CaAlGeN3 [P21]
functional: ML-r2SCAN+rVV10
effective mass of electrons: 0.4 mₑ

AlBO3 [Imm2]
functional: ML-r²SCAN
remark: without LO-TO splitting
ω_max(Γ): 1244 cm-1

a-Dy0.9Si0.1O1.55 on Si3Ge
functional: ML-r2SCAN with hybrid band edges
remark: a learned potential made the glass; this method failed a lab check; 4f levels left out
conduction band offset (CBO, Dy0.9Si0.1O1.55 relative to Si3Ge): 2.0 eV

BaGaSiSe5 [Ima2]
functional: ML-r2SCAN+rVV10
remark: without LO-TO splitting
ω_max(Γ): 452 cm-1

GeW18S35 [P3m1]
functional: ML-r2SCAN+rVV10, quasi-harmonic to first order
r2SCAN-calculated average linear thermal expansivity at T = 300 K: 7 ppm/°C

β-In0.25Ga1.75O3/β-AlIn0.25Ga0.75O3 on β-Al0.75Ga1.25O3(001)
functional: an ML model of a dielectric-dependent hybrid+SOC
remark: this method failed a lab check
CBO (β-AlIn0.25Ga0.75O3 relative to β-In0.25Ga1.75O3): 0.7 eV

Ba2PbSn [C2/c]
functional: ML-r2SCAN+rVV10
incompressibility: 28 GPa

In0.5625Ga0.4375As/InAs0.8125P0.1875 heterojunction grown on InP(001)
functional: ML-HSE06+SOC
remark: this method failed a lab check
CBO (InAs0.8125P0.1875 relative to In0.5625Ga0.4375As): -0.1 eV